# Learned estimates of DFT results for known or invented materials

## Mn3Cd3FeO8 [#61]
ML-r2SCAN+U results
electron effective mass: 0.37 electron masses

## TaSn2 on AlN(0001)
ML-r2SCAN with HSE06 band edges results
remark: this method failed a lab check
electron barrier: 1.87 eV